Machine-learning estimates for materials that may not exist (not simulated directly)

ZnPt4GaAl2 [R-3m]
functional: ML-DFT-r2SCAN
interband contribution to ε$_{2}$ at 1.25 eV: 7.6

Mn$_{2}$Zn [P2/m, #10]
functional: ML-DFT-r2SCAN
interband contribution to ε$_{2}$ at 1.25 eV: 28.5